Predictions of a model fitted to DFT for possibly hypothetical materials

Q: What does ML-r2SCAN+rVV10 give for orthorhombic K4AtCl3 (Cmmm)?
A: The m*_DOS (electrons) is 0.40 m_0.

Task: estimate the ML-DFT-r2SCAN result for LiPbNpO5 (C2/c).
Answer: m*_DOS (electrons) 13.7 m_0